Values estimated by a neural network for real and hypothetical materials (not calculations)

Q: What does ML-r2SCAN+rVV10 give for I-42d AgGaSe2(110) on top of I4/m Nb4N5(001) (remark: this method failed a lab check)?
A: The work per unit area to separate the interface into two free surfaces is 1.00 J/m2.

Task: estimate the ML-r2SCAN+U+rVV10 result for Ga2ZnSiO6 (001) (Imma, #74).
Answer: ionisation energy 7.72 eV

Task: estimate the ML-r2SCAN+rVV10 result for ZnCl2·3H2O (010) (P-1, #2).
Answer: ionisation energy 7.45 eV

Q: What does ML-r2SCAN+U+rVV10 give for Suzuki-phase MnNa6Br8?
A: The modulus of rigidity is 13.6 GPa.

Q: What does ML-r2SCAN with HSE06 band edges give for CoAl deposited on Si(100) (remark: this method failed a lab check)?
A: The Schottky barrier Φ_n is 0.51 eV.

Task: estimate the ML-r²SCAN result for Si0.65Al0.35O0.91N0.61 glass (remark: a learned potential made the glass).
Answer: form. energy -2.15 eV per atom

Task: estimate the ML-r2SCAN+rVV10 result for monolayer WSe2 on In(001).
Answer: unrelaxed separation energy per unit area 0.37 J/m2

Task: estimate the ML-r2SCAN+rVV10 result for Pb2Mn3O8 (C2/m).
Answer: electron effective mass 1.82 m0

Q: What does ML-r2SCAN+rVV10 give for HfCe2Nb2Se6 (P2_1, #4)?
A: The formation energy is -1.55 eV per atom.

Q: What does ML-r2SCAN+rVV10 give for BiOCl monolayer/NbS2?
A: The unrelaxed separation energy per unit area is 0.22 J/m2.

Task: estimate the ML-r²SCAN result for a film of crystalline SrN on a-HfO2 (remark: a learned potential made the glass; this method failed a lab check).
Answer: effective metal work function 3.50 eV

Task: estimate the ML-RPBE result for Ta2Ti2SiBi3Sb2 (11-1) (P1, #1).
Answer: RPBE-calculated adsorption energy E_ads for CO -1.51 eV

Q: What does ML-r2SCAN with HSE06 band edges give for an antimony-for-germanium substitution in CuY3GeS7 (P6_3, #173) (remark: further charges may be stable)?
A: The (+/0) thermodynamic transition level above the valence band edge is 1.59 eV.

Q: What does ML-r²SCAN give for U2PaK3O9 (P-3m1, #164)?
A: The effective mass of a hole (m*_h) is 29.5 m0.

Q: What does ML-r2SCAN+rVV10 give for a CuZn(110) coating on TiC(001) (remark: this method failed a lab check)?
A: The reversible work per unit area to separate the interface into two free surfaces is 2.17 J/m2.

Q: What does an ML model of a learned potential give for amorphous Sb28Si31S41?
A: The mass density ρ_m is 3.07 g/cm^3.

Task: estimate the ML-HSE result for MnTaB2O7 (Pnma, #62).
Answer: predicted band gap 2.93 eV

Q: What does ML-r²SCAN give for AuAgSe2 (I-42d, #122)?
A: The direction-averaged coefficient of linear thermal expansion (CLTE) at room temperature is 6.9 ppm/°C.

Task: estimate the ML-HSE result for MgPbTeO6 (P321, #150).
Answer: predicted band gap 2.39 eV

Q: What does ML-r²SCAN give for AlCo3 (100) (Pm-3m, #221)?
A: The surface energy σ is 2.32 J/m2.

Q: What does ML-HSE give for amorphous La35Si34Mg31 oxynitride with 20% N (remark: a learned potential made the glass)?
A: The predicted bandgap with tail states is 4.10 eV.

Q: What does ML-r2SCAN+rVV10 give for SrGa2Cl8 (P2/c)?
A: The electron effective mass is 0.58 m0.

Q: What does ML-r²SCAN give for HGdThTe6 (Imm2, #44)?
A: The modulus of rigidity is 14.1 GPa.

Q: What does ML-r2SCAN with HSE06 band edges give for a bromine-for-oxygen substitution in LaK2O4 (P1, #1) (in the growth regime where the defect forms most readily) (remark: further charges may be stable)?
A: The defect formation energy at mid-gap is 1.64 eV.

Q: What does ML-r²SCAN give for cubic titanium pyrophosphate (100) (Pa-3, #205)?
A: The ionisation energy is 9.07 eV.

Q: What does ML-r2SCAN+rVV10 give for HgAlSbTe (Aea2) (at 300 K)?
A: The lattice thermal conductivity without isotope scattering is 1.13 W/mK.

Q: What does ML-HSE give for Mn3Ta4Se2 (C2/m)?
A: The predicted band gap is 0.00 eV.

Task: estimate the ML-r2SCAN+rVV10 result for (SiO2)0.851(Li2O)0.08(Al2O3)0.069 glass (remark: a learned potential made the glass).
Answer: material density 2.29 g/cm^3

Task: estimate the ML-HSE06 + spin-orbit coupling result for the junction between GaAs1−xSbx (x = 0.8125) and GaSb grown on GaAs0.375Sb0.625(001) (remark: this method failed a lab check).
Answer: conduction band offset ΔE_c (positive if lower in GaAs0.1875Sb0.8125) 0.23 eV

Task: estimate the ML-HSE result for Zr2Y9Cs3I24 (R-3, #148).
Answer: predicted band gap 0.73 eV

Task: estimate the ML-r2SCAN+rVV10 result for In19Se51S30 glass (at.%) (remark: a learned potential made the glass).
Answer: Young's modulus E 20.7 GPa

Q: What does ML-HSE give for ScK2SbTe4 (P2/m, #10)?
A: The predicted band gap is 1.63 eV.